{"formula": "Bi3GdO6", "sg": "No. 52", "xc": "ML-r2SCAN+rVV10", "elastic constant (C66) [GPa]": 28.8}